Values estimated by a neural network for materials that may not exist.

At the ML-r²SCAN+rVV10 with HSE06 band edges level, CdSe(110) (F-43m) on AlGaN2(100) (Pmc21) [wurtzite (11-20)] shows a VBM of CdSe relative to AlGaN2 of 0.91 eV. At the ML-r²SCAN+rVV10 with HSE06 band edges level, Ba3SiO5(112) (I4/mcm) on Cu3VS4(110) (P-43m) shows a VBM of Ba3SiO5 relative to Cu3VS4 of -0.07 eV. At the ML-r²SCAN+rVV10 with HSE06 band edges level, Mg2GeO4(111) (Fd-3m) on Al4C3(0001) (R-3m) shows a VBM of Mg2GeO4 relative to Al4C3 of -3.31 eV. At the ML-r²SCAN+rVV10 with HSE06 band edges level, BaF2(111) (Fm-3m) on Si2N2O(110) (Cmc21) shows a VBM of BaF2 relative to Si2N2O of -3.05 eV. At the ML-r²SCAN+rVV10 with HSE06 band edges level, F-43m ScNiBi(110) on P63/mmc MoS2(0001) shows a VBM of ScNiBi relative to MoS2 of 1.07 eV. According to ML-r²SCAN+rVV10 with HSE06 band edges, C2/c SrGeO3(10-1) on Immm LiC(101) has a VBM of SrGeO3 relative to LiC of -1.18 eV. According to ML-r²SCAN+rVV10 with HSE06 band edges, Pnma YScO3(100) on P-4m2 InGaSb2(100) [zincblende (110)] has a VBM of YScO3 relative to InGaSb2 of -3.36 eV. According to ML-r²SCAN+rVV10 with HSE06 band edges, MgSe(100) (Fm-3m) on TaRuSb(110) (F-43m) has a VBM of MgSe relative to TaRuSb of -1.74 eV. At the ML-r²SCAN+rVV10 with HSE06 band edges level, InGaAs2(100) (P-4m2) [zincblende (110)] on Ga2O3(100) (C2/m) shows a VBM of InGaAs2 relative to Ga2O3 of 3.01 eV. At the ML-r²SCAN+rVV10 with HSE06 band edges level, As2Te3(001) (C2/m) on Mg3Sb2(10-11) (P-3m1) shows a VBM of As2Te3 relative to Mg3Sb2 of -0.53 eV. According to ML-r²SCAN+rVV10 with HSE06 band edges, P63/mmc InGaO3(0001) on F-43m InAs(111)A has a VBM of InGaO3 relative to InAs of -3.15 eV. According to ML-r²SCAN+rVV10 with HSE06 band edges, SrMg2Sb2(0001) (P-3m1) on Sr2TiO4(001) (I4/mmm) has a VBM of SrMg2Sb2 relative to Sr2TiO4 of 3.24 eV.